Rough figures, taken from calculations and perturbed at random.

The approximate HSE06 result for the binding energy (positive if they attract) (Fermi level at the host's own trapped hole's level) of substitutional C on the O site complexed with an O vacancy in orthorhombic HfO2 (Pca2_1) (remark: the host may rearrange around C_O–v_O(+8); C_O–v_O(+8) may not be converged; the host may rearrange around C_O(+6); C_O(+6) may not be converged) is -2.66 eV.
Entry for substitutional P on the Si site complexed with a Zr vacancy in zircon-type ZrSiO4 (remark: P_Si–v_Zr can rearrange into a lower defect): approximate HSE06 binding energy (positive if they attract) (P_Si(+1) + v_Zr(-2) → P_Si–v_Zr(-1)) = about 1.3 eV.
Q: What is the approximate r2SCAN binding energy (positive if they attract) (Be_Ga(-1) + v_Ga(-1) → Be_Ga–v_Ga(-2)) for Be on Ga's site next to a vacancy of Ga in β-Ga2O3 (C2/m) (remark: Be_Ga–v_Ga can rearrange into a lower defect; v_Ga can rearrange into a lower defect)? A: about 0.06 eV.
The entry for substitutional B on the Al site complexed with substitutional C on the N site in wurtzite AlN records the approximate PBE0 binding energy (positive if they attract) (B_Al(0) + C_N(-1) → B_Al–C_N(-1)) as about 0.85 eV.
With exchange and correlation described by approximate HSE06, the binding energy (positive if they attract) (Ga_Sn(-1) + Zn_Sn(-2) → Ga_Sn–Zn_Sn(-3)) for substitutional Ga on the Sn site complexed with substitutional Zn on the Sn site in rutile SnO2 (P4_2/mnm) is about -0.8 eV.
For Ca on Al's site next to Si on Al's site in wurtzite AlN (P63mc), approximate r2SCAN gives the binding energy (positive if they attract) (Ca_Al(-1) + Si_Al(+1) → Ca_Al–Si_Al(0)) as about 0.68 eV.
Based on approximate r2SCAN, the binding energy (positive if they attract) (Ta_Sn(+1) + H_i(+1) → Ta_Sn–H_i(+2)) for substitutional Ta on the Sn site complexed with a H interstitial in rutile SnO2 (P4_2/mnm) is estimated at -0.13 eV.
Approximate HSE06 puts the binding energy (positive if they attract) (Fermi level at the conduction band's bottom) for a substitutional As atom complexed with a substitutional In atom in diamond cubic Si at about 0.59 eV.
Method: approximate PBE0; property: binding energy (positive if they attract) (C_N(0) + P_Si(+1) → C_N–P_Si(+1)); structure: C on N's site next to P on Si's site in beta-Si3N4 (P63/m); value: about 0.43 eV.
In the approximate PBE0 description of substitutional Ca on the Hf site complexed with substitutional Sc on the Hf site in monoclinic HfO2 (remark: the host may rearrange around Ca_Hf–Sc_Hf(-1); the host may rearrange around Ca_Hf(0)), the binding energy (positive if they attract) (Ca_Hf(0) + Sc_Hf(-1) → Ca_Hf–Sc_Hf(-1)) is about 0.42 eV.
In the case of substitutional Mg on the Al site complexed with substitutional Zr on the Al site in wurtzite AlN, the binding energy (positive if they attract) (Mg_Al(-1) + Zr_Al(+1) → Mg_Al–Zr_Al(0)) from approximate HSE06 is about 0.63 eV.
In the approximate r2SCAN description of Al on Zn's site next to a vacancy of Ga in InGaZnO4 (P2/m, an ordered alloy) (remark: the host may rearrange around Al_Zn–v_Ga(+1); Al_Zn–v_Ga can rearrange into a lower defect; the host may rearrange around v_Ga(0); v_Ga can rearrange into a lower defect), the binding energy (positive if they attract) (Al_Zn(+1) + v_Ga(0) → Al_Zn–v_Ga(+1)) is 0.62 eV.
Approximate r2SCAN puts the binding energy (positive if they attract) (B_N(+1) + Be_B(0) → B_N–Be_B(+1)) for B on N's site next to Be on B's site in h-BN (P63/mmc) (remark: B_N–Be_B(+1) may not be converged; B_N(+1) may not be converged) at 3.59 eV.
Going by approximate HSE06, the binding energy (positive if they attract) (Al_Si(-1) + N_O(+5) → Al_Si–N_O(+4)) for substitutional Al on the Si site complexed with substitutional N on the O site in hafnon (HfSiO4) (remark: Al_Si–N_O(+4) has rearranged away from the named sites; N_O(+5) may not be converged; the host may rearrange around N_O(+5)) should be 4.24 eV.
